# Surrogate-model predictions for known or invented materials

ML-r2SCAN+rVV10 run on PdCoO2(01-15) [R-3m] on a Ti3InN(100) [Pm-3m] substrate finished: contact potential = 1.21 eV
ML-r2SCAN+rVV10 run on TiC(100) [Fm-3m] on a Fe(111) [Im-3m] substrate finished: contact potential = 0.74 eV
ML-r2SCAN+rVV10 run on Ni3S2(10-11) [R32] on a Pt2Si(101) [I4/mmm] substrate finished: contact potential = -0.34 eV
ML-r2SCAN+rVV10 run on Pt5Se4(001) [P21/c] on a TiC(100) [Fm-3m] substrate finished: contact potential = 0.72 eV
ML-r2SCAN+rVV10 run on Ag(111) [Fm-3m] on a ScAl3(100) [Pm-3m] substrate finished: contact potential = 0.28 eV
ML-r2SCAN+rVV10 run on TaN(100) [Fm-3m] on a W(100) [Im-3m] substrate finished: contact potential = -1.26 eV
ML-r2SCAN+rVV10 run on W(110) [Im-3m] on a TaN(100) [Fm-3m] substrate finished: contact potential = 1.94 eV
ML-r2SCAN+rVV10 run on MoO2(10-1) [P21/c] on a Mo3Ga(100) [Pm-3n] substrate finished: contact potential = 1.04 eV